Values estimated by a neural network for materials that may not exist (not first-principles results)

[ML-r2SCAN with hybrid band edges] a-Ta₀.₆Al₀.₄O₀.₇₃N₀.₃₁/4H-SiC heterojunction (remark: a learned potential made the glass; this method failed a lab check): electron barrier = -0.06 eV
[ML-r2SCAN+rVV10 with HSE06 band edges] SiC₂N₄(111) [Pn3̄m] contacted by Co(101̄0) [P6₃/mmc] (remark: this method failed a lab check): electron barrier = 2.80 eV
[ML-r²SCAN] Mg₂GeO₄(120) slab (Imma): surface energy = 1.55 J/m²
[ML-r2SCAN+rVV10 with HSE06 band edges] P-3m1 BaMg2P2(10-11) on Pm-3m BaSnO3(100): valence offset (film less substrate) = 2.54 eV
[ML-HSE06+D3] SbAsTeZnS (P2₁/c): formation energy = -0.28 eV per atom
[ML-r2SCAN+U] Zn₂GaNbO₆ (P1): bulk modulus = 182 GPa
[ML-r2SCAN+rVV10 with HSE06 band edges] Sr(001) on NaF(110) (rock salt structure): electron barrier = 1.17 eV
[ML-r²SCAN] Al alloyed with Mo (T = 450 K): free energy of segregation to grain boundaries = -0.36 eV
[ML-HSE06] LiGaGe₆ (P6₁): electronic permittivity = 16.3
[ML-r²SCAN] non-crystalline Hf₀.₅₃Al₀.₃₁Sr₀.₁₆Ox (remark: a learned potential made the glass): static dielectric constant = 14.6
[ML-HSE06] BaSi₂S₅ (R3̄c), Ba-on-S antisite (remark: further charges may be stable): transition level above valence band (0/-1) = 3.13 eV
[ML-HSEsol] CsK₂LiCl₄ (Cmcm): predicted band gap = 6.52 eV